Estimated by a model fitted to DFT

ML-estimated HSE06 run on monoclinic ZrO2 (P21/c), Ag on Zr's site next to Al on Zr's site (remark: shallow levels aren't counted) finished: transition level above valence band (-1/-2) = 1.25 eV
estimated HSE06 run on aluminium nitride (AlN), indium-tin pair (In(Al)–Sn(Al)) (remark: shallow levels aren't counted) finished: transition level above valence band (+1/-1) = 4.44 eV
ML-estimated HSE06 run on theta-aluminum(III) oxide, phosphorus-rhenium pair (P(O)–Re(Al)) (remark: shallow levels aren't counted) finished: transition level above valence band (-1/-2) = 6.25 eV
ML-predicted HSE06 run on cadmium(II) telluride (CdTe), lithium-nickel pair (Li(Cd)–Niᵢ) (remark: shallow levels aren't counted) finished: transition level above valence band (+1/0) = 0.69 eV